According to ML-DFT-r2SCAN, Mg and Mn on each other's sites in Mg5MnRh6 [Cmmm] (charge: 0) has an energy to exchange two nearby atoms of 0.04 eV.
At the ML-DFT-r2SCAN level, the Tl_P + P_Tl antisite pair in TlP [F-43m] (charge: 0) shows an energy to exchange two nearby atoms of 2.15 eV.
At the ML-r²SCAN+U level, Ni and Sb on each other's sites in Ni3Sb4O6F6 [I-43m] (charge: 0) shows an energy to exchange two nearby atoms of 2.95 eV.
According to ML-DFT-r2SCAN, the Ba_Sr + Sr_Ba antisite pair in BaSr2GaO4F [I4/mcm] (charge: 0) has an energy to exchange two nearby atoms of 0.85 eV.
According to ML-DFT-r2SCAN, the Ge_Ru + Ru_Ge antisite pair in SrRuGe3 [I4mm] (charge: 0) has an energy to exchange two nearby atoms of 1.57 eV.
According to ML-DFT-r2SCAN, In and Zn on each other's sites in YZnIn [Pnma] (charge: 0) has an energy to exchange two nearby atoms of 0.37 eV.
At the ML-DFT-r2SCAN level, Hf and Ag on each other's sites in Hf3Ag4 [I4/mmm] (charge: 0) shows an energy to exchange two nearby atoms of 1.74 eV.
According to ML-DFT-r2SCAN, the Au_Ta + Ta_Au antisite pair in Ta6PdAu [Pm-3] (charge: 0) has an energy to exchange two nearby atoms of 0.19 eV.
According to ML-DFT-r2SCAN, Pb and Ti on each other's sites in BaPbTi2O6 [I4mm] (charge: 0) has an energy to exchange two nearby atoms of 2.21 eV.
According to ML-DFT-r2SCAN, Ba and Rh on each other's sites in BaRhZn [P-6m2] (charge: 0) has an energy to exchange two nearby atoms of 4.21 eV.
According to ML-DFT-r2SCAN, one rubidium and one potassium atom with their lattice sites swapped in tetragonal Rb₂KOsO₄ [I4/mmm] (charge: 0) has an energy to exchange two nearby atoms of 0.33 eV.
According to ML-DFT-r2SCAN, the Sc_Ge + Ge_Sc antisite pair in CeScGeSi2 [Cmcm] (charge: 0) has an energy to exchange two nearby atoms of 2.36 eV.